Within ML-r2SCAN+U, the Bi3AlO6(100) surface in Cmc2_1, No. 36 (from the bulk band edges) is found to have an electron affinity of 2.51 eV. Within ML-r2SCAN, the Cd8Se7S(100) surface in F-43m, No. 216 (from the bulk band edges) is found to have an electron affinity of 4.63 eV. Within ML-HSE06, the Cu2SrGeS4(110) surface in I-42m, No. 121 (from the bulk band edges) is found to have an electron affinity of 3.00 eV. the InSiO2N(010) surface in C2/c, No. 15 (from the bulk band edges) was studied in ML-HSE06, where its electron affinity equals 3.93 eV. Within ML-HSE06, the Mg2HgCdSe4(001) surface in I-42m, No. 121 (from the bulk band edges) is found to have an electron affinity of 4.62 eV. the CaGaAl3ON4(01-18) surface in R3m, No. 160 (from the bulk band edges) was studied in ML-HSE06, where its electron affinity equals 1.43 eV. the Ta2Se9(10-1) surface in P-1, No. 2 (from the bulk band edges) was studied in ML-r2SCAN+rVV10, where its electron affinity equals 4.11 eV. The (100) surface of Ba2Ti13O22 in P21 (from the bulk band edges) was studied in ML-HSE06, where its electron affinity equals 2.21 eV.